Estimates for ideal, clean interfaces

| Compound | Method | Remark | Work of separation [J/m²] |
|---|---|---|---|
| Fm-3m ZrN(100) on Fm-3m NdS(100) | ML-r2SCAN+rVV10 | - | 1.09 |
| P4/nmm BiOCl(001) on Fd-3m ZnGa2O4(100) | ML-r2SCAN+rVV10 | - | 0.44 |
| Ag(001) on LiAlO$_2$(100) (γ-LiAlO2 type) | ML-r2SCAN+rVV10 | this method failed a lab check: a work of adhesion's change between two substrates | 0.5 |
| film of Os(10$\bar{1}$1) on LaCd(111) | ML-r2SCAN+rVV10 | - | 3.54 |
| film of PdCu$_3$(110) on SrMg(100) | ML-r2SCAN+rVV10 | - | 2.89 |
| film of NbRu(111) on TaNi$_2$(110) | ML-r2SCAN+rVV10 | - | 4.93 |
| P63/mmc Cr2AlC(0001) on P63/mmc BaAgSb(10-10) | ML-r2SCAN+rVV10 | this method failed a lab check: work of separation | 1.61 |
| Ca(001) on Mo-terminated MoB$_2$(0001) (rhombohedral MoB$_2$ type) | ML-r2SCAN+rVV10 | this method has passed no lab check, and failed one on pairs that react | 2.05 |